Source of all values: a machine-learned model estimating the named method's output, not calculations or measurements. Some random noise has been added.

The interface segregation energy for the Y5Ge3/silicon(111) heterointerface hosting the Ge_Si substitutional defect (remark: an idealized interface), according to ML-estimated r2SCAN meta-GGA, is about 0.0 eV.
In this work, the segregation energy (best interface site versus semiconductor bulk, negative values favour pile-up) for an extra zirconium atom between lattice sites at the interface of germanium(001) with an overlayer of a-SiO2 (remark: an idealized interface; a learned potential made the glass) at the ML-estimated r2SCAN meta-GGA level is about -5.4 eV.
For the segregation energy (dopant energy at the best interface site minus that inside the semiconductor) of interstitial tungsten placed at the TaNi2-on-germanium(111) interface (remark: an idealized interface), ML-estimated r2SCAN meta-GGA yields about -3.1 eV.
For the segregation energy per dopant atom of the platinum monogermanide (MnP type)/silicon(001) interface with an extra hydrogen atom between lattice sites (remark: an idealized interface), ML-estimated r2SCAN meta-GGA yields -0.8 eV.
The predicted dopant segregation energy (best interface site relative to the semiconductor interior, negative if the interface is preferred) for one sulfur atom in place of a host Si atom located at the SiGe(110)/erbium antimonide boundary (remark: an idealized interface), using ML-estimated r2SCAN meta-GGA, is -3.72 eV.
